# Estimates from a network trained on simulations for possibly hypothetical materials (not calculations)

| crystal | symmetry | functional | birefringence Δn |
|---|---|---|---|
| ordered BaSr1.75Ca0.25HgSe4 | No. 10 | ML-hybrid DFT (HSE06) | 0.056 |
| Ba3CuTiMoO9 | No. 156 | ML-r2SCANh, of the electrons alone, at long wavelengths | 0.085 |
| Gd3SbO7 | P-1 | ML-hybrid DFT (HSE06) | 0.025 |
| NiPSe4 | No. 2 | ML-r2SCAN+rVV10 and PBEsol+U | 1.028 |
| Ba2HgSb2 | No. 36 | ML-r2SCAN and r2SCAN+rVV10 | 0.232 |
| Sn2Pa2O7 | No. 227 | ML-r2SCANh, of the electrons alone, at long wavelengths | 0.002 |
| MnInAlF6 | No. 149 | ML-r2SCAN+U and HSE06 | 0.009 |
| magnesium germanium nitride | No. 33 | ML-DFT (r2SCAN) | 0.050 |